amorphous Cu55Nb30Hf15 oxide by ML-r2SCAN+rVV10 (remark: a learned potential made the glass) => Young's modulus 86 GPa
orthorhombic CaNb2O6(100)/cubic LuN(100) stack by ML-r2SCAN+rVV10 with HSE06 band edges => valence band offset (CaNb2O6 relative to LuN) -3.24 eV
VNa3O3S (space group #161) by ML-HSE => estimated energy band gap 4.40 eV
CaLa4Al4TiO15 (space group Cmmm) by ML-r²SCAN => high-frequency dielectric constant ε∞ 4.54
SrIrZn (space group Cmcm), Sr migration by the vacancy mechanism, path: the easiest by ML-r2SCAN on a learned potential's paths => E_mig 0.79 eV
Hf3NiO8 (space group #31), fluorine dopant on an oxygen site (FO) by ML-HSE (remark: further charges may be stable) => donor level (1+/0) above Ev 1.16 eV
Ru3SmB2 (space group #191) by ML-r²SCAN => ħω_p 4.49 eV
Sn(100) on InTaO4(−111) (wolframite structure) by ML-r2SCAN+rVV10 with HSE06 band edges => electron Schottky barrier 1.86 eV
Ag4Ca2RhP4 (space group #6) by ML-r²SCAN => estimated energy band gap 0.00 eV
LaAl0.75Sc0.25O3/KTa0.75Nb0.25O3 on SrTiO3(001) by an ML model of a dielectric-dependent hybrid with spin–orbit coupling (remark: this method failed a lab check) => valence band offset (LaAl0.75Sc0.25O3 relative to KTa0.75Nb0.25O3) 0.12 eV
a-B0.77Mg0.15Si0.08O0.908N0.371 by ML-r2SCAN with HSE06's shift (remark: a learned potential made the glass; this method failed a lab check) => estimated Tauc-plot optical bandgap 5.50 eV
RuGeS (space group #14), chlorine dopant on a sulfur site (ClS) by ML-r2SCAN with HSE06 band edges (remark: further charges may be stable) => donor level (1+/0) above Ev 0.86 eV
Au3ScS4 (space group I-42m) by ML-r²SCAN => shear elastic modulus 7.9 GPa
Sc6Nb3N8 (space group P-31m), (2-1-12) surface by ML-r²SCAN => workfunction 2.69 eV
Dy4Sr3O9 (space group #155) by ML-r²SCAN => high-frequency dielectric constant ε∞ 3.73
InAs/AlAsP (87.5% P) interface, pseudomorphic on InP(001) by ML-HSE06 with spin–orbit coupling (remark: this method failed a lab check) => valence band offset (InAs relative to AlAs0.125P0.875) 0.71 eV
Fm-3m Co(111) on P31c Si3N4(10-10) by ML-r2SCAN+rVV10 with HSE06 band edges (remark: this method failed a lab check) => electron Schottky barrier 4.15 eV
Rh2S3 (space group #167) by ML-HSE => estimated energy band gap 1.26 eV
hexagonal NbAu2(10-10) on a cubic KCl(100) substrate by ML-r2SCAN+rVV10 with HSE06 band edges (remark: this method failed a lab check) => electron Schottky barrier 1.18 eV
IrBa2O4 (space group #123), neutral oxygen vacancy defect (VO), O-rich by ML-r²SCAN => energy of formation 3.26 eV
amorphous 65.9HfO2·12Ta2O5·7.8Sc2O3·14.4TiO2 by ML-r2SCAN with HSE06's shift (remark: a learned potential made the glass; this method failed a lab check) => estimated Tauc-plot optical bandgap 4.49 eV
Zn8Te7S (space group #216), neutral sulfur vacancy defect (VS), S-rich by ML-r²SCAN => energy of formation 3.80 eV
Ta2Al3In2Fe2SbO14 (space group P4bm) by ML-r2SCAN+U => shear elastic modulus 73 GPa
CrTmGe (space group #189), (10-12) facet by ML-r²SCAN => surface energy per unit area 1.52 J/m²
LiLa(CN2)2 (space group P21/m), (001) surface by ML-r²SCAN => surface energy per unit area 0.50 J/m²
Ni2Y6N (space group #12), (111) facet by ML-r²SCAN => workfunction 3.05 eV
InGd3S6 (space group #148) by ML-HSE => high-frequency dielectric constant ε∞ 5.67
amorphous 66.7SiO2·14.8Al2O3·8.6Nb2O5·9.9ZrO2 by ML-r2SCAN+rVV10 (remark: a learned potential made the glass) => material density 2.90 g/cm3
Ra2B2O5 (space group P-1), (013) surface, from the bulk band edges by ML-HSE => ionization energy 5.43 eV
Al2Ag2TeSe3 (space group #5), antimony dopant on a selenium site (SbSe), Δμ at the growth limit of lowest defect ΔHf by ML-r2SCAN+rVV10 with HSE06 band edges (remark: further charges may be stable) => formation energy (EF = Eg/2) 1.25 eV
AlGaAs2(001) contacted by Zr2Si by ML-r2SCAN with HSE06 band edges (remark: this method failed a lab check) => electron Schottky barrier 0.80 eV
Ni61Nb8Si31 amorphous alloy by ML-r²SCAN (remark: a learned potential made the glass; the modulus is about 15% above a fully relaxed glass's) => Young's modulus 147 GPa